# Machine-learning estimates for materials that may not exist (not calculations)

[ML-r2SCAN+rVV10] Mg4Sc2PbSe2S2O4 (space group I-42d): direction-averaged phonon thermal conductivity of the isotopically pure crystal at 300 K from the Boltzmann transport equation with r2SCAN = 3.4 W/m·K
[ML-r2SCAN+rVV10] rhombohedral SrCa2SbAs (space group R-3), 300 K: isotopically pure κph = 2.31 W/m·K
[ML-r2SCAN+U] triclinic Sr8CaNiO10 (space group P-1), 300 K: isotopically pure κph = 3.8 W/m·K
[ML-r2SCAN] LaTm7Ag8S16 (space group R-3m), at 300 K: isotopically pure κph = 0.66 W/m·K
[ML-r2SCAN] monoclinic CaBi2SnO6 (space group P21/c), 300 K: isotopically pure κph = 2.29 W/m·K
[ML-r2SCAN+U] monoclinic CrGe2O7 (space group P21), 300 K: isotopically pure κph = 1.86 W/m·K
[ML-r2SCAN] sodalite-type Sr4Al6O12Te, 300 K: isotopically pure κph = 1.67 W/m·K
[ML-r2SCAN] trigonal RbPa3O8 (space group P-3m1): direction-averaged phonon thermal conductivity of the isotopically pure crystal at 300 K from the Boltzmann transport equation with r2SCAN = 4.5 W/m·K
[ML-r2SCAN] YAuTe2 (space group P-421m), temperature: 300: direction-averaged phonon thermal conductivity of the isotopically pure crystal at 300 K from the Boltzmann transport equation with r2SCAN = 0.63 W/m·K
[ML-r2SCAN] orthorhombic GaSbO4 (space group Pnc2): direction-averaged phonon thermal conductivity of the isotopically pure crystal at 300 K from the Boltzmann transport equation with r2SCAN = 15.9 W/m·K
[ML-r2SCAN+rVV10] rhombohedral Pb3Bi2Te6 (space group R-3m), 300 K: isotopically pure κph = 0.97 W/m·K
[ML-r2SCAN+U] Cs2AcPuO6 (space group Fm-3m), at 300 K: isotopically pure κph = 3.8 W/m·K